Estimated by a model fitted to DFT

cubic Sc3InN(100)/pyrochlore Gd2Ti2O7(100)
functional: ML-r2SCAN+rVV10
remark: this method failed a lab check: work of separation
interface separation energy: 2.21 J/m²

face-centered cubic Rh(111)/trigonal Zr5Te6(10-10)
functional: ML-r2SCAN+rVV10
interface separation energy: 2.92 J/m²

P6/mmm NbAu2(11-20) on P213 RhSi(100)
functional: ML-r2SCAN+rVV10
interface separation energy: 3.17 J/m²

Pb(001)/Nb2C(01−11)
functional: ML-r2SCAN+rVV10
remark: this method has passed no lab check, and failed one on pairs that react
work of interfacial separation per unit area: 1.77 J/m²

cubic Fe(100)/orthorhombic KO(010)
functional: ML-r2SCAN+rVV10
remark: this method failed a lab check: work of separation
interface separation energy: 1.61 J/m²

hexagonal Zn(10-10)/orthorhombic BaI2(101)
functional: ML-r2SCAN+rVV10
remark: this method failed a lab check: work of separation
interface separation energy: 0.27 J/m²

cubic TiW(110) [bcc (110)]/rhombohedral BiAlO3(11-20)
functional: ML-r2SCAN+rVV10
remark: this method failed a lab check: work of separation
interface separation energy: 3.76 J/m²

face-centered cubic Ac(111)/orthorhombic Zr2Se(100)
functional: ML-r2SCAN+rVV10
interface separation energy: 1.68 J/m²

Tl(0001)/CaTiO3(001)
functional: ML-r2SCAN+rVV10
remark: this method failed a lab check: a work of adhesion's change between two substrates
work of interfacial separation per unit area: 0.45 J/m²

I4/mcm W2B(211) on P4mm PbTiO3(100)
functional: ML-r2SCAN+rVV10
remark: this method failed a lab check: work of separation
interface separation energy: 2.38 J/m²

P63/mmc Er(0001) on Fm-3m Pt(110)
functional: ML-r2SCAN+rVV10
interface separation energy: 5.67 J/m²

rhombohedral Ba2PCl(10-14)/rhombohedral AgScO2(01-12)
functional: ML-r2SCAN+rVV10
interface separation energy: 0.89 J/m²

orthorhombic Ta5B6(010)/tetragonal SrHBr(001)
functional: ML-r2SCAN+rVV10
remark: this method failed a lab check: work of separation
interface separation energy: 0.36 J/m²

CsCl-type HoMg(100)/hexagonal TlInS2(10-10)
functional: ML-r2SCAN+rVV10
remark: this method failed a lab check: work of separation
interface separation energy: 2.85 J/m²

fluorite-type PtIn2(111)/A15 W(111)
functional: ML-r2SCAN+rVV10
interface separation energy: 3.37 J/m²

rutile-type RuO2(110)/hexagonal Li3P(10-10)
functional: ML-r2SCAN+rVV10
remark: this method failed a lab check: work of separation
interface separation energy: 1.73 J/m²

W(110)/Ga-ended Ti2GaC(0001)
functional: ML-r2SCAN+rVV10
remark: this method has passed no lab check, and failed one on pairs that react
work of interfacial separation per unit area: 4.51 J/m²

cubic MgAg(111)/β-Li3Sb(111)
functional: ML-r2SCAN+rVV10
remark: this method failed a lab check: work of separation
interface separation energy: 1.35 J/m²

Y(0001)/ReB2(11−20)
functional: ML-r2SCAN+rVV10
remark: this method has passed no lab check, and failed one on pairs that react
work of interfacial separation per unit area: 3.95 J/m²

body-centered cubic Li(110)/tetragonal Nb5Ge3(211)
functional: ML-r2SCAN+rVV10
interface separation energy: 2.05 J/m²

hexagonal YCu5(0001)/layered hexagonal MgMoN2(0001)
functional: ML-r2SCAN+rVV10
remark: this method failed a lab check: work of separation
interface separation energy: 2.06 J/m²

rhombohedral NdAlO3(11-20)/cubic Cu3TaS4(110)
functional: ML-r2SCAN+rVV10
interface separation energy: 1.13 J/m²

full-Heusler Co2FeAl(110)/tetragonal ZnGeAs2(110)
functional: ML-r2SCAN+rVV10
remark: this method failed a lab check: work of separation
interface separation energy: 2.38 J/m²

P63/mmc Ti2GaN(0001) on I-42d CuInS2(103)
functional: ML-r2SCAN+rVV10
remark: this method failed a lab check: work of separation
interface separation energy: 3.56 J/m²